Surrogate-model predictions

surrogate r²SCAN+rVV10 predicts that tetragonal CuAu(110) on a half-Heusler ThNiSn(110) substrate (remark: this method failed a lab check: work of separation) has an interfacial work of separation of 2.6 J/m².
surrogate r²SCAN+rVV10 gives tetragonal WSi<sub>2</sub>(001) on a cubic LaMg<sub>2</sub>(110) substrate an interfacial work of separation of 2.8 J/m².